Estimates, from a fitted model

# ML-estimated band gap [electron-volts]; ML-estimated volume per atom [Å³/atom]; ML-estimated highest phonon frequency ω_max [cm^-1]
Cu9I6O14Se4 is 2.17 18.3 690
KSbTe0.03W0.97O6 is 3.31 14.7 960
H8C2SeS2Cl2O4 is 4.26 13.5 3300
strontium barium copper telluride Sr0.03Ba0.97Cu2Te2 is 1.29 26 180
CaTiSe2.75S0.25 [P31c] is 0.50 23 330
ZnInAgTe2Se is 1.24 29 210
AsBNiO is 0.97 12.3 1100
CaHfNb2O6 is 1.10 12.3 760
PrI0.96Br0.04O is 4.40 25 470
BiCsOSe is 1.43 30 550
Sn0.9Si0.1Ge3Te4 [R3m] is 0.56 28 180
TaReGa0.96Al0.04O6 is 1.63 10.9 870
Rb4Ag9(SbP3)4 is 1.23 25 400
Cl2O6Pd [Pbca] is 2.36 14.7 1200
lead molybdenum iridium oxide PbMo0.44Ir0.56O4 is 1.14 14.3 850
Cu2.09Zn1.06B0.057Ge0.893Se4 is 1.41 22 350
ordered Zn0.5Hg1.5SF2 is 2.63 17.8 500
CuS2I is 2.03 25 390
KGe0.4Si1.6P3 is 1.58 23 560
indium gallium antimonide In0.02Ga0.98Sb is 0.67 29 230
AsS4Sc is 2.20 23 450
lithium magnesium germanide Li2MgGe is 0.88 16.8 360
Tl2GaBiO4 is 2.48 18.2 660
CsLa0.5Ce0.5CdSe3 is 2.27 33 220